Surrogate-model predictions

germanium-I, S_{Ge}–Pd_{Ge} pair by surrogate HSE06 (remark: shallow levels aren't counted) → ε(+/0) − Ev 0.14 eV
HfO2 (space group Pca21), Se migration by the vacancy mechanism, polar orthorhombic, on O's site, paired with a vacancy of O, charge 0 by surrogate r²SCAN → migration barrier 2.96 eV
bixbyite indium oxide, H_{i}–Si_{O} pair by ML-HSE06 (remark: shallow levels aren't counted) → ε(3+/+) − Ev 1.83 eV
α-quartz silica (space group P3221), V_{Si}–N_{O} pair by ML-HSE06 (remark: shallow levels aren't counted) → ε(0/-) − Ev 3.77 eV
tungstenite (tungsten disulfide) (space group P63/mmc), Ta_{W}–Be_{W} pair by surrogate HSE06 → pair binding energy ((Be_{W}–Ta_{W})^{3-} from Be_{W}^{2-} + Ta_{W}^{-}, positive = bound) -0.99 eV
silicon-I, Cl_{i}–Ag_{Si} pair by ML-estimated HSE06 → pair binding energy ((Ag_{Si}–Cl_{i})^{-} from Ag_{Si}^{-} + Cl_{i}^{0}, positive = bound) 1.45 eV
cubic yttrium oxide, Zn_{Y}–Hf_{Y} pair by estimated HSE06 → pair binding energy ((Hf_{Y}–Zn_{Y})^{2+} from Hf_{Y}^{+} + Zn_{Y}^{+}, positive = bound) 0.08 eV
wurtzite gallium nitride (space group P63mc), C_{Ga}–Ba_{Ga} pair by ML-estimated HSE06 → pair binding energy ((Ba_{Ga}–C_{Ga})^{2+} from Ba_{Ga}^{+} + C_{Ga}^{+}, positive = bound) 1.39 eV
rutile GeO2 (space group P42/mnm), Sb on Ge's site next to Se on O's site by estimated HSE06 → pair binding energy (neutral pair from neutral constituents, positive = bound) -0.08 eV
α-beryllium oxide, C_{i}–Zn_{Be} pair by estimated HSE06 → pair binding energy ((Zn_{Be}–C_{i})^{2-} from Zn_{Be}^{0} + C_{i}^{2-}, positive = bound) 1.08 eV
sphalerite (zinc sulfide), V_{S}–Be_{Zn} pair by ML-estimated HSE06 (remark: shallow levels aren't counted) → ε(0/-) − Ev 3.12 eV
hexagonal La2O3 (space group P-3m1), As on O's site next to Ga on La's site by ML-predicted HSE06 (remark: shallow levels aren't counted) → ε(3+/+) − Ev 2.3 eV
monoclinic zirconia (space group P21/c), O_{i}–C_{Zr} pair by estimated HSE06 → pair binding energy ((C_{Zr}–O_{i})^{3+} from C_{Zr}^{+} + O_{i}^{2+}, positive = bound) 0.94 eV
InP (space group F-43m), Mn migration by the interstitial mechanism, zinc-blende, charge +1 by estimated HSE06 → migration barrier 0.67 eV
wurtzite aluminum nitride (space group P63mc), K_{i}–Cd_{Al} pair by ML-predicted HSE06 → pair binding energy ((Cd_{Al}–K_{i})^{0} from Cd_{Al}^{-} + K_{i}^{+}, positive = bound) 0.76 eV
β-Si3N4 (space group P63/m), Be on Si's site next to Ti on Si's site by surrogate HSE06 → pair binding energy ((Be_{Si}–Ti_{Si})^{3-} from Be_{Si}^{2-} + Ti_{Si}^{-}, positive = bound) -0.98 eV
zircon-type ZrSiO4, N hopping between interstitial positions, charge state +1 by ML-predicted r²SCAN → migration barrier 1.92 eV
C (space group Fd-3m), Mg on C's site next to Pd on C's site by surrogate HSE06 → pair binding energy (neutral pair from neutral constituents, positive = bound) 6.47 eV
cubic BAs (space group F-43m), Ga on As's site next to Si on As's site by estimated HSE06 → pair binding energy ((Ga_{As}–Si_{As})^{0} from Ga_{As}^{0} + Si_{As}^{-} + h⁺, positive = bound) 0.12 eV
rock-salt magnesium oxide, As hopping between interstitial positions, charge state +1 by ML-HSE06 → migration barrier 1.17 eV
hafnon (hafnium silicate), Si_{Hf}–In_{Si} pair by estimated HSE06 → pair binding energy ((In_{Si}–Si_{Hf})^{2+} from In_{Si}^{0} + Si_{Hf}^{2+}, positive = bound) 1.25 eV
4H-silicon carbide, Cr_{i}–Lu_{Si} pair by ML-predicted HSE06 (remark: shallow levels aren't counted) → ε(0/-) − Ev 2.95 eV
corundum alumina, Si hopping between interstitial positions, charge state -2 by surrogate r²SCAN → migration barrier 1.78 eV
ordered zinc-blende SiGe, Ru hopping between interstitial positions, charge state +2 by estimated r²SCAN → migration barrier 1.23 eV
2H-tungsten diselenide, Si_{W}–Ca_{W} pair by surrogate HSE06 → pair binding energy (neutral pair from neutral constituents, positive = bound) 1.03 eV
rutile titanium dioxide, Ta hopping between interstitial positions, charge state +2 by estimated r²SCAN → migration barrier 1.93 eV
zinc-blende gallium arsenide, O hopping between interstitial positions, charge state 0 by ML-predicted r²SCAN → migration barrier 1.94 eV
zinc-blende gallium phosphide (space group F-43m), Co_{i}–Te_{P} pair by ML-HSE06 (remark: shallow levels aren't counted) → ε(2+/+) − Ev 1.41 eV
IGZO (space group P2/m), V_{Ga}–Sb_{In} pair, an ordered alloy by ML-predicted HSE06 → pair binding energy ((Sb_{In}–V_{Ga})^{0} from Sb_{In}^{2+} + V_{Ga}^{2-}, positive = bound) 1.49 eV
bixbyite scandium oxide, Pd hopping between interstitial positions, charge state +3 by estimated r²SCAN → migration barrier 2.01 eV
beta-gallium oxide (space group C2/m), Zn_{Ga}–P_{O} pair by ML-HSE06 → pair binding energy ((P_{O}–Zn_{Ga})^{2+} from P_{O}^{3+} + Zn_{Ga}^{-}, positive = bound) 1.72 eV
rhombohedral perovskite lanthanum aluminate, Sr_{Al}–Sc_{La} pair by ML-predicted HSE06 (remark: shallow levels aren't counted) → ε(+/0) − Ev 0.8 eV